Neural-network predictions

compound & symmetry & method & optical absorption edge at 1 μm⁻¹ (direct transitions only) [eV] \\
\hline
hexagonal Ba$_{4}$OBr$_{6}$ & No. 186 & ML-r²SCAN+rVV10 shifted to the HSE06 gap & 5.70 \\
triclinic NaInSnF$_{6}$ & No. 1 & ML-r²SCAN shifted to the HSE06 gap & 4.96 \\
orthorhombic Li$_{2}$NiAs$_{2}$O$_{7}$ & No. 42 & ML-r²SCAN+U shifted to the HSE06 gap & 5.28 \\
monoclinic Hg$_{2}$SnF$_{8}$ & No. 12 & ML-r²SCAN shifted to the HSE06 gap & 4.28 \\
hexagonal RbMg$_{4}$Fe$_{2}$H$_{13}$ & No. 194 & ML-r²SCAN shifted to the HSE06 gap & 4.41 \\
trigonal Sc$_{2}$S$_{3}$ & No. 163 & ML-r²SCAN shifted to the HSE06 gap & 2.80 \\
RaSO3 & P21/m & ML-r²SCAN shifted to the HSE06 gap & 6.09 \\
monoclinic AgPH$_{2}$O$_{2}$ & No. 12 & ML-r²SCAN+rVV10 shifted to the HSE06 gap & 4.53 \\
triclinic Ca$_{3}$Mn$_{2}$N$_{2}$O$_{12}$ & No. 1 & ML-r²SCAN+U shifted to the HSE06 gap & 2.61 \\
Tl3Cu3Ta2Se8 & C2 & ML-r²SCAN+rVV10 shifted to the HSE06 gap & 2.63 \\
rhombohedral Mn$_{4}$N$_{2}$AtBr & No. 166 & ML-r²SCAN shifted to the HSE06 gap + spin-orbit coupling & 1.99 \\
Te10H15Se5Br2Cl & R32 & ML-r²SCAN+rVV10 shifted to the HSE06 gap & 1.92 \\
orthorhombic LaWN$_{3}$ & No. 63 & ML-r²SCAN shifted to the HSE06 gap & 2.36 \\
CsULa2O8 & P-3m1 & ML-r²SCAN+U shifted to the HSE06 gap & 3.97 \\
hexagonal YF$_{3}$ & No. 191 & ML-r²SCAN shifted to the HSE06 gap & 9.76 \\
monoclinic Sr$_{2}$ZnSb$_{2}$ & No. 14 & ML-r²SCAN+rVV10 shifted to the HSE06 gap & 1.37 \\
tetragonal Sc$_{3}$Si$_{6}$N$_{11}$ & No. 100 & ML-r²SCAN+rVV10 shifted to the HSE06 gap & 4.25 \\
hexagonal AlB$_{3}$O$_{6}$ & No. 194 & ML-r²SCAN+rVV10 shifted to the HSE06 gap & 8.03 \\
KGaH2 & Cmcm & ML-r²SCAN shifted to the HSE06 gap & 1.69 \\
orthorhombic Na$_{3}$FeN$_{2}$ & No. 72 & ML-r²SCAN shifted to the HSE06 gap & 2.53 \\
orthorhombic KBi$_{3}$O$_{4}$Cl$_{2}$ & No. 38 & ML-r²SCAN shifted to the HSE06 gap & 4.11 \\
monoclinic C$_{8}$H$_{12}$Br$_{2}$Po & No. 15 & ML-r²SCAN+rVV10 shifted to the HSE06 gap & 3.63 \\
monoclinic C$_{16}$H$_{14}$Cl$_{2}$Cu$_{2}$N$_{2}$O$_{2}$ & No. 14 & ML-r²SCAN+rVV10 shifted to the HSE06 gap & 2.56 \\
orthorhombic Sm$_{2}$Mg$_{3}$Al$_{6}$Te$_{15}$ & No. 18 & ML-r²SCAN+rVV10 shifted to the HSE06 gap & 2.15 \\
trigonal Ba$_{2}$YCu$_{2}$F$_{11}$ & No. 145 & ML-r²SCAN+U shifted to the HSE06 gap & 5.46 \\
orthorhombic CaBeF$_{4}$ & No. 59 & ML-r²SCAN shifted to the HSE06 gap + spin-orbit coupling & 9.53 \\
monoclinic Cu$_{2}$Be$_{4}$O$_{5}$ & No. 5 & ML-r²SCAN+U shifted to the HSE06 gap & 3.65 \\
Pb5O4(SeO4) & P21/c & ML-r²SCAN shifted to the HSE06 gap & 3.79 \\
tetragonal Tb$_{2}$Al$_{5}$Tl$_{2}$AgTe$_{12}$ & No. 139 & ML-r²SCAN+rVV10 shifted to the HSE06 gap & 1.98 \\
monoclinic Fr$_{3}$AgAu$_{3}$Br$_{2}$Cl$_{9}$ & No. 15 & ML-r²SCAN+rVV10 shifted to the HSE06 gap & 1.43 \\
triclinic K$_{3}$Na$_{3}$HgPd$_{3}$F$_{20}$ & No. 1 & ML-r²SCAN shifted to the HSE06 gap & 4.24 \\
hexagonal RbCdAs & No. 194 & ML-r²SCAN shifted to the HSE06 gap & 0.48 \\